K<sub>6</sub>Te<sub>2</sub>S (I4/mmm) | ML-DFT-r2SCAN | electron mass (along c): 0.35 m_e